# Approximate values from a learned model for possibly hypothetical materials (not first-principles results)

ML-r2SCAN run on CaGa2(SeO3)4(1 1 0) (P-1, #2) finished: IP = 6.98 eV
ML-r2SCAN run on Ta2(SO4)(SO3)2(3 1 0) (C2/c, #15) finished: IP = 6.42 eV
ML-r2SCAN+rVV10 run on Ge2N3H(0 1 0) (Cmc2_1, #36) finished: IP = 6.12 eV
ML-r2SCAN+rVV10 run on AgAlSe2(1 1 2) (P-4m2, #115) finished: IP = 5.93 eV
ML-r2SCAN+rVV10 run on Cs2LiGaP2(0 1 0) (Ibam, #72) finished: IP = 1.40 eV
ML-r2SCAN run on AgInO2 (R-3m), (01-12) surface finished: IP = 5.54 eV
ML-PBEsol run on Y2Hf2O7(2 1 1) (Fd-3m, #227) finished: IP = 5.11 eV
ML-r2SCAN run on Ag8InGa7Se8S8(1 1 -1) (P1, #1) finished: IP = 5.87 eV
ML-r2SCAN run on K2LiBiO4 (Cmc21), (100) surface finished: IP = 4.43 eV
ML-r2SCAN run on ZnInAlS4(1 0 0) (I-4, #82) finished: IP = 6.65 eV
ML-r2SCAN run on Sm3NiAlS7(10-10) (P6_3, #173) (remark: 4f levels left out) finished: IP = 5.71 eV
ML-r2SCAN run on Nd2ThS5(2 1 0) (Pnma, #62) (remark: 4f levels left out) finished: IP = 5.71 eV